Fd-3m Ge(110) on Ibam SiS2(010), fit 4 by ML-r2SCAN+rVV10 with HSE06 band edges => valence band step from SiS2 to Ge 2.46 eV
Hf2S3 (Cc), (010) surface by ML-r2SCAN+rVV10 => WF 4.35 eV
R-3m Sb(01-15) on I-4 InPS4(100) by ML-r2SCAN+rVV10 with HSE06 band edges (remark: this method failed a lab check) => Schottky barrier height for electrons 1.39 eV
Au on CdZnTe2(001) by ML-r²SCAN => interfacial energy 0.62 J/m²
1L-h-BN contacted by TiC (100) by ML-r2SCAN+rVV10 => ideal work of separation (unrelaxed) 0.40 J/m²
Pm-3m HoMg(100) on Pnma TaVO5(100) by ML-r2SCAN+rVV10 with HSE06 band edges (remark: this method failed a lab check; 4f levels left out) => Schottky barrier height for electrons 0.00 eV
calcium antimonide (Ca3Sb4) (Fdd2, No. 43) by ML-r2SCAN+rVV10 => G 21.8 GPa
intermetallic Y4CoZn3(101) slab (P4/mmm, No. 123) by ML-RPBE => H adsorption energy (RPBE) -0.68 eV
manganese cobalt bismuth antimonide (Mn4CoBi3Sb3) (I4/mcm, No. 140), neutral vacancy on the Bi sublattice (V_Bi), Bi-rich by ML-r2SCAN+rVV10 => defect formation energy 0.96 eV
1L-WS2 contacted by NbC (100) by ML-r2SCAN+rVV10 with HSE06 band edges (remark: this method failed a lab check) => Schottky barrier height for electrons 0.23 eV
tetragonal MgF2 (100) on a tetragonal BaWO4 (001) substrate by ML-r2SCAN+rVV10 (remark: this method failed a lab check) => work of separation (WoS) 0.79 J/m²
a-As15In7Se56Te22 by ML-r²SCAN (remark: a learned potential made the glass) => zero-frequency dielectric constant 18.8